Estimates, from a fitted model

For each compound: ML-estimated Debye temperature [kelvin]; ML-estimated thermal conductivity [W/(m K)]; ML-estimated formation enthalpy [eV/atom]; ML-estimated volume per atom [Å³]
orthorhombic FeSSb<sub>4</sub> (No. 58): 286 1.96 -0.18 23
RbC: 163 2.14 0.00 29
TaRuSi<sub>0.99</sub>Ge<sub>0.01</sub>: 304 5.1 -0.66 14.5
Y<sub>2</sub>YbGe<sub>2</sub>: 278 1.83 -0.9 24
PdAlP: 366 4.85 -0.71 15.4
GaSr<sub>3</sub>GdS<sub>6</sub>: 274 0.94 -2.1 24
Mn3B: 571 10.1 -0.26 10.0
Cd<sub>6</sub>Li: 214 76 -0.11 21